Estimates from a network trained on simulations for materials that may not exist (not first-principles results):

yttrium orthotantalate (YTaO4) (I4_1/a, No. 88), Ta_Y center by ML-HSE06 (remark: further charges may be stable) => (+/0) level relative to the valence band maximum 5.21 eV
magnesium zinc selenide (MgZnSe2) (Pnma, No. 62) by ML-HSE06 => ε_inf 4.97
yttrium beryllium boride (Y3Be2B4) (P-3m1, No. 164), (0001) surface by ML-RPBE => Ead of H using RPBE -0.90 eV
cubic LiBr(100)/rhombohedral Al2O3(0001) interface by ML-r2SCAN+rVV10 with HSE06 band edges => band offset VBM(LiBr) − VBM(Al2O3) 1.19 eV
NiTe2/MoSSe monolayer (S side down) by ML-r2SCAN+rVV10 => unrelaxed work of separation W_sep 0.30 J/m^2
amorphous Fe84Si10P6 alloy by ML-r²SCAN (remark: a learned potential made the glass) => energy of formation ΔEf -0.03 eV/atom
a-Sc0.6Zr0.4O1.7/GaP interface by ML-r2SCAN with hybrid band edges (remark: a learned potential made the glass; this method failed a lab check) => band offset CBM(Sc0.6Zr0.4O1.7) − CBM(GaP) 1.20 eV
trithorium tetranitride (Th3N4) (P31c, No. 159), N_Th center by ML-HSE06 (remark: further charges may be stable) => (+/0) level relative to the valence band maximum 0.84 eV
RaCdOS (P6_3mc, No. 186) by ML-r²SCAN => bulk modulus 55 GPa
a-Hf0.7Ga0.3O1.85/Ga2AsSb interface by ML-r2SCAN with hybrid band edges (remark: a learned potential made the glass; this method failed a lab check) => band offset CBM(Hf0.7Ga0.3O1.85) − CBM(Ga2AsSb) 2.14 eV
Be2O(CN2) (P-4m2, No. 115) by ML-r²SCAN => electron effective mass m* 0.66 m_0
Na2GeS3 (Cmc21), (310) surface by ML-r²SCAN => E_surf 0.33 J/m^2